# ML estimates for real and hypothetical materials (not simulated directly)

When Se-Sb-Te glass (12 at.% Sb and 10 at.% Te, balance Se) is calculated with ML-HSE06 (remark: a learned potential made the glass), the estimated E_g (without band tails) is 1.60 eV. When Si-Te-Sb-S-Se glass (25 at.% Te, 20 at.% Sb, 17 at.% S and 12 at.% Se, balance Si) is calculated with ML-r²SCAN+D3 (remark: a learned potential made the glass), the estimated E_g (without band tails) is 1.53 eV. We ran ML-r²SCAN on amorphous Si81I10Ta9 oxynitride with 39% N (remark: a learned potential made the glass) and found that its estimated bandgap energy with band tails included is 2.27 eV. When Al18.1Si15.6Sr8.4O40.6N17.4 glass is calculated with ML-HSE06 (remark: a learned potential made the glass), the estimated bandgap energy with band tails included is 4.13 eV. We ran ML-r²SCAN on Al27.5Si12.4O48.1N12 glass (remark: a learned potential made the glass) and found that its estimated bandgap energy with band tails included is 3.49 eV. We ran ML-r²SCAN on amorphous Si80Al20 oxide (remark: a learned potential made the glass) and found that its estimated bandgap energy with band tails included is 4.99 eV. When silicon aluminum magnesium titanium oxide glass (Si0.4Al0.31Mg0.27Ti0.02O1.575) is calculated with ML-HSE06 (remark: a learned potential made the glass), the estimated bandgap energy with band tails included is 5.08 eV. We ran ML-r²SCAN on amorphous Si41Ta41Y18 oxynitride with 36% N (remark: a learned potential made the glass) and found that its estimated bandgap energy with band tails included is 2.70 eV.